Estimates for ideal, clean interfaces

## MoGe2 (001) [Pnma] on top of MgSb2O6 (001) [P42/mnm]
ML-predicted r²SCAN+rVV10 results
remark: this method failed a lab check: work of separation
separation work: 3.2 J/m2

## Cs2TeCl6 (110) [Fm-3m] on top of ZnTe (110) [F-43m]
ML-predicted r²SCAN+rVV10 results
separation work: 0.2 J/m2

## YNi2 (100) [Fd-3m] on top of Rb2PtCl6 (111) [Fm-3m]
ML-predicted r²SCAN+rVV10 results
remark: this method failed a lab check: work of separation
separation work: 2 J/m2

## TbTe (100) [Fm-3m] on top of Bi12GeO20 (100) [I23]
ML-predicted r²SCAN+rVV10 results
remark: this method failed a lab check: work of separation
separation work: 1.4 J/m2

## Cmcm ZrGe2(010) on Fd-3m LaPt2(110)
ML-predicted r²SCAN+rVV10 results
separation work: 2.8 J/m2

## TaAs (103) [I41md] on top of RbLaS2 (0001) [R-3m]
ML-predicted r²SCAN+rVV10 results
remark: this method failed a lab check: work of separation
separation work: 0.4 J/m2

## BaSb2O6 (11-20) [P-31m] on top of Ba3P2O8 (0001) [R-3m]
ML-predicted r²SCAN+rVV10 results
separation work: 0.5 J/m2

## BaSe3 (100) [P-421m] on top of Cs2O (0001) [R-3m]
ML-predicted r²SCAN+rVV10 results
separation work: 0.4 J/m2

## Hf2Ge (112) [I4/mcm] on top of Pd3B (010) [Pnma]
ML-predicted r²SCAN+rVV10 results
separation work: 4.4 J/m2

## CoSi2 (110) [Fm-3m] on top of LaOS (201) [Cmce]
ML-predicted r²SCAN+rVV10 results
remark: this method failed a lab check: work of separation
separation work: 1.3 J/m2

## Os (0001)/MgWO4 (010) interface
ML-predicted r²SCAN+rVV10 results
remark: this method failed a lab check: a work of adhesion's change between two substrates
ideal work of separation (W_sep): 1 J/m2

## TiAl (101) [P4/mmm] on top of ZrOS (110) [P213]
ML-predicted r²SCAN+rVV10 results
remark: this method failed a lab check: work of separation
separation work: 1.7 J/m2

## HgI2 (001) [P42/nmc] on top of Na3Sb (0001) [P63/mmc]
ML-predicted r²SCAN+rVV10 results
separation work: 0.6 J/m2

## NiAl (110)/GaN (10−10) interface
ML-predicted r²SCAN+rVV10 results
remark: this method failed its lab check
ideal work of separation (W_sep): 1.9 J/m2

## In4Sn3O12 (01-1) [P-1] on top of Sc2O2S (0001) [P63/mmc]
ML-predicted r²SCAN+rVV10 results
separation work: 2 J/m2

## InPS4 (100) [I-4] on top of CaGa4O7 (100) [C2/c]
ML-predicted r²SCAN+rVV10 results
separation work: 1.1 J/m2

## Ru5Si3 (010) [Pbam] on top of V (110) [Im-3m]
ML-predicted r²SCAN+rVV10 results
separation work: 5.2 J/m2

## Bi2TeO5 (100) [Aem2] on top of Si (100) [Fd-3m]
ML-predicted r²SCAN+rVV10 results
separation work: 1.6 J/m2

## VB (010) [Cmcm] on top of Hf (10-11) [P63/mmc]
ML-predicted r²SCAN+rVV10 results
separation work: 5.2 J/m2

## PrCd (111) [Pm-3m] on top of BaPd (010) [Cmcm]
ML-predicted r²SCAN+rVV10 results
separation work: 1.2 J/m2

## Fm-3m Li3Sb(100) on Cmcm CaSO4(010)
ML-predicted r²SCAN+rVV10 results
separation work: 0.6 J/m2

## Fm-3m PbTe(111) on P-3m1 AgScSe2(10-12)
ML-predicted r²SCAN+rVV10 results
separation work: 0.4 J/m2

## TiB2 (0001) [P6/mmm] on top of AgTcO4 (101) [I41/a]
ML-predicted r²SCAN+rVV10 results
remark: this method failed a lab check: work of separation
separation work: 5.1 J/m2

## Ni3Ge (100) [Pm-3m] on top of Ni3C (11-23) [R-3c]
ML-predicted r²SCAN+rVV10 results
separation work: 5.2 J/m2